amorphous Si82N18 oxynitride with 50% N
functional: ML-r2SCAN+rVV10
remark: a learned potential made the glass
density: 3.0 g/cm3

K$_{2}$MoF$_{6}$ [P2$_{1}$/c, No. 14]
functional: ML-HSE06
electronic part of the relative permittivity (ε$_{el}$): 2.1

P42/n Zr3Ge(100) on Pm-3m LaPb3(100)
functional: ML-r2SCAN+rVV10
remark: this method failed a lab check
interface separation energy: 2.4 J/m^2

InGa3S5 [C2], Ga and In on each other's sites, charge: 0
functional: ML-r2SCAN+rVV10
formation energy of a close antisite pair: 1.8 eV

Pd [R$\bar{3}$m, No. 166], dilute-limit Cu incorporation
functional: ML-r2SCAN+rVV10
heat of solution with respect to the pure elemental solute: -0.1 eV

Ba$_{2}$Sr$_{2}$NbCrO$_{8}$ [P$\bar{1}$, No. 2]
functional: ML-r2SCAN+U
remark: without LO-TO splitting
highest phonon wavenumber at q = 0 (without LO–TO splitting): 786 cm⁻¹

AgVO$_{3}$·H$_{2}$O [Pnma, No. 62], Ag-site vacancy ($\mathrm{v_{Ag}}$)
functional: ML-r2SCAN+rVV10 with HSE06 band edges
remark: further charges may be stable
acceptor ionization energy (0/-): 1.0 eV

AlNb on top of Al$_{2}$O$_{3}$
functional: ML-r²SCAN
remark: a learned potential made the glass; this method failed a lab check
effective work function (EWF): 3.8 eV

NaCaBiN2 [Pmmm]
functional: ML-r²SCAN
modulus of rigidity: 19 GPa

melt-quenched amorphous As$_{37}$Sb$_{18}$Se$_{45}$
functional: ML-r2SCAN+rVV10
remark: a learned potential made the glass
formation energy E$_{f}$: 0.0 eV per atom

film of CuAu (101) on Ca-terminated orthorhombic perovskite-type CaTiO$_{3}$ (010)
functional: ML-r2SCAN+rVV10 with HSE06 band edges
Schottky barrier height for electrons: 1.5 eV

Cr$_{3}$O$_{4}$ [Fd$\bar{3}$m, No. 227]
functional: ML-HSE06
predicted energy band gap: 2.5 eV

amorphous Al87Zn13 oxide
functional: ML-r2SCAN+rVV10
remark: a learned potential made the glass
Young modulus: 150 GPa

YSmAl$_{2}$O$_{6}$(101) surface [P$\bar{1}$, No. 2]
functional: ML-r²SCAN
remark: 4f levels left out
ionisation energy: 6.3 eV

C$_{8}$H$_{4}$Cu$_{2}$IN$_{5}$ [C2/c, No. 15]
functional: ML-r2SCAN+rVV10
m$_{h}$: 6 m_0

Nb$_{2}$CS$_{2}$ contact to 1L PtS$_{2}$
functional: ML-r2SCAN+rVV10
unrelaxed work of separation W$_{sep}$: 0.3 J/m^2